A fitted model's guesses for known or invented materials (not calculations)

Task: estimate the ML-r²SCAN+U result for CrSmSbO$_6$ in P$\bar{3}$1c (remark: without LO-TO splitting).
Answer: highest zone-center phonon 727 cm-1

Q: What does ML-r²SCAN+rVV10 give for C12Zn6MnN2O4 in C2/c (remark: without LO-TO splitting)?
A: The highest zone-center phonon is 2000 cm-1.

Task: estimate the ML-r²SCAN+rVV10 result for ZnBeMgSe$_2$S in Cm (remark: without LO-TO splitting).
Answer: highest zone-center phonon 497 cm-1

Q: What does ML-r²SCAN give for LuY$_3$O$_6$ in R$\bar{3}$ (remark: without LO-TO splitting)?
A: The highest zone-center phonon is 619 cm-1.

Q: What does ML-r²SCAN0 give for Hf2ZrO6 in P42/mnm (remark: without LO-TO splitting)?
A: The highest zone-center phonon is 824 cm-1.

Q: What does ML-r²SCAN give for Ta$_2$CrSe$_4$ in C2/m (remark: without LO-TO splitting)?
A: The highest zone-center phonon is 270 cm-1.

Q: What does ML-r²SCAN give for Hf$_2$Sc$_3$KN$_6$ in P$\bar{3}$m1 (remark: without LO-TO splitting)?
A: The highest zone-center phonon is 681 cm-1.

Task: estimate the ML-r²SCAN result for LaSr$_2$SbO$_6$ in R$\bar{3}$ (remark: without LO-TO splitting).
Answer: highest zone-center phonon 715 cm-1

Task: estimate the ML-HSE06 result for Sr$_4$OI$_6$ in P6$_3$mc (remark: without LO-TO splitting).
Answer: highest zone-center phonon 337 cm-1

Q: What does ML-PBE0 give for AlBe$_2$O$_2$N in P3m1 (remark: without LO-TO splitting)?
A: The highest zone-center phonon is 926 cm-1.

Q: What does ML-r²SCAN give for CuGd$_2$O$_4$ in Cmce (remark: without LO-TO splitting)?
A: The highest zone-center phonon is 615 cm-1.

Q: What does ML-r²SCAN give for antifluorite Ca$_2$Ge (remark: without LO-TO splitting)?
A: The highest zone-center phonon is 182 cm-1.

Q: What does ML-r²SCAN give for Nb$_2$TiUO$_{10}$ in Fddd (remark: without LO-TO splitting)?
A: The highest zone-center phonon is 966 cm-1.

Q: What does ML-r²SCANh give for Gd2BaO4 in P-62m (remark: without LO-TO splitting)?
A: The highest zone-center phonon is 592 cm-1.

Task: estimate the ML-r²SCAN+rVV10 result for Bi$_3$Y$_{10}$Te$_4$C$_2$S in Cmmm (remark: without LO-TO splitting).
Answer: highest zone-center phonon 518 cm-1

Q: What does ML-r²SCAN give for SmNaSi$_3$As$_3$HO$_{16}$ in P$\bar{1}$ (remark: without LO-TO splitting)?
A: The highest zone-center phonon is 2645 cm-1.

Task: estimate the ML-r²SCAN+rVV10 result for CdCu$_2$GeSe$_2$S$_2$ in C2 (remark: without LO-TO splitting).
Answer: highest zone-center phonon 358 cm-1

Q: What does ML-r²SCAN give for Al$_2$Be$_3$Si$_3$ in P$\bar{1}$ (remark: without LO-TO splitting)?
A: The highest zone-center phonon is 561 cm-1.

Task: estimate the ML-r²SCAN result for GdGaO$_3$ in Pna2$_1$ (remark: without LO-TO splitting).
Answer: highest zone-center phonon 711 cm-1

Task: estimate the ML-r²SCAN result for ordered Ge$_{0.75}$Si$_{2.25}$N$_4$ in P$\bar{6}$ (remark: without LO-TO splitting).
Answer: highest zone-center phonon 1121 cm-1

Task: estimate the ML-r²SCAN result for FeScAs in F$\bar{4}$3m (remark: without LO-TO splitting).
Answer: highest zone-center phonon 258 cm-1

Task: estimate the ML-r²SCAN+U result for Re$_2$Y$_5$O$_{12}$ in C2/m (remark: without LO-TO splitting).
Answer: highest zone-center phonon 789 cm-1

Task: estimate the ML-r²SCAN result for Ag$_3$S$_2$Zn$_3$P$_6$ in I$\bar{4}$3m (remark: without LO-TO splitting).
Answer: highest zone-center phonon 453 cm-1

Task: estimate the ML-r²SCAN+rVV10 result for Ni$_3$GaTeS in R3m (remark: without LO-TO splitting).
Answer: highest zone-center phonon 378 cm-1

Task: estimate the ML-r²SCAN result for YSbO$_4$ in I$\bar{4}$3m (remark: without LO-TO splitting).
Answer: highest zone-center phonon 765 cm-1

Q: What does ML-r²SCAN+U give for CrSO$_4$F in C2/c (remark: without LO-TO splitting)?
A: The highest zone-center phonon is 1213 cm-1.

Q: What does ML-r²SCAN+U+rVV10 give for MoFeTiI$_5$Cl$_5$ in Cc (remark: without LO-TO splitting)?
A: The highest zone-center phonon is 343 cm-1.

Q: What does ML-r²SCAN+rVV10 give for Pt$_2$CuRb$_3$Cs$_4$Br$_{17}$ in P2$_1$/c (remark: without LO-TO splitting)?
A: The highest zone-center phonon is 240 cm-1.

Q: What does ML-HSEsol give for MgBa4Se5 in P3m1 (remark: without LO-TO splitting)?
A: The highest zone-center phonon is 296 cm-1.

Q: What does ML-r²SCAN+U give for Ba2YFeO5 in P21/c (remark: without LO-TO splitting)?
A: The highest zone-center phonon is 718 cm-1.

Q: What does ML-r²SCAN give for Zr$_2$CGe in P4/mmm (remark: without LO-TO splitting)?
A: The highest zone-center phonon is 549 cm-1.

Q: What does ML-r²SCANh give for Na3PSe4 in Pmn21 (remark: without LO-TO splitting)?
A: The highest zone-center phonon is 427 cm-1.